These calculated values have been blurred a little, so none is exact

α-Al2O3 [R-3c], N on the O sublattice in the first coordination shell of the Cu interstitial
functional: approximate HSE06
binding energy associated with N_O(0) + Cu_i(+2) → N_O–Cu_i(+2): 0.56 eV

α-quartz SiO2 [P3221], Mg on Si's site next to S on O's site
functional: approximate HSE06
remark: the host may rearrange around Mg_Si(+1); a lower state of Mg_Si(+1) may be missing
binding energy (positive if they attract) (Mg_Si(+1) + S_O(+1) → Mg_Si–S_O(+2)): 6.84 eV

rhombohedral LaAlO3 [R-3c], substitutional silicon on the aluminum sublattice beside fluorine in place of one oxygen atom
functional: approximate HSE06
Fermi-level-dependent binding energy at mid-gap: -0.55 eV

crystalline InGaZnO4, with Ga and Zn ordered in rows, Si at a site normally held by Ga adjacent to the V_Ga defect
functional: approximate HSE06
remark: the host may rearrange around Si_Ga–v_Ga(+1); Si_Ga–v_Ga can rearrange into a lower defect; the host may rearrange around v_Ga(0); v_Ga can rearrange into a lower defect
binding energy for Si_Ga(+1) + v_Ga(0) → Si_Ga–v_Ga(+1): 0.58 eV

wurtzite GaN [P63mc], Fe occupying one Ga site as a nearest neighbour of F occupying one N site
functional: approximate HSE06
equilibrium binding energy at the conduction band's bottom: 0.14 eV

monoclinic ZrO2 [P21/c], Nb substituting for Zr and substitutional Ca on the Zr site on neighbouring sites
functional: approximate HSE06
energy lowering upon pairing, Ca_Zr(-2) + Nb_Zr(+1) → Ca_Zr–Nb_Zr(-1): 0.76 eV

wurtzite ZnO [P63mc], single Al atom replacing Zn with the Zn monovacancy as its nearest neighbour
functional: approximate HSE06
charge-conserving binding energy for Al_Zn(+1) + v_Zn(-1) → Al_Zn–v_Zn(0): 0.69 eV

HfO2 [Pca21], Mg on Hf's site next to a vacancy of O
functional: approximate HSE06
fixed-charge binding energy for Mg_Hf(-2) + v_O(0) → Mg_Hf–v_O(-2): 0.16 eV

bixbyite In2O3, Mo_In-F_i complex
functional: approximate HSE06
remark: F_i can rearrange into a lower defect
pair binding energy at total charge +1: 0.95 eV

4H-SiC [P63mc], complex of boron replacing a silicon atom and a Mg_Si substitution
functional: approximate HSE06
remark: B_Si–Mg_Si can rearrange into a lower defect
binding energy of the complex formed via B_Si(-1) + Mg_Si(+1) → B_Si–Mg_Si(0): 1.11 eV

diamond cubic Si [Fd-3m], Ge substituting for Si next to a Ni interstitial
functional: approximate HSE06
remark: Ge_Si–Ni_i(0) is lower with its parts further apart
neutral complex dissociation energy: 0.28 eV

HfZrO4 [Pc], complex of the Si_Hf substitutional defect and the Ga_Hf substitutional defect at nearest-neighbour separation, an ordered alloy
functional: approximate HSE06
binding energy of the complex formed via Ga_Hf(-1) + Si_Hf(+1) → Ga_Hf–Si_Hf(0): 0.85 eV

hexagonal BN, B substituting for N with Be on the B sublattice as its nearest neighbour
functional: approximate HSE06
remark: B_N–Be_B(+1) may not be converged; B_N(+1) may not be converged
binding energy of the +1 complex: 3.52 eV

β-Ga2O3 [C2/m], 1NN complex of substitutional Ca on the Ga site with Hf substituting for Ga
functional: approximate HSE06
complex binding energy for total charge 0: 0.36 eV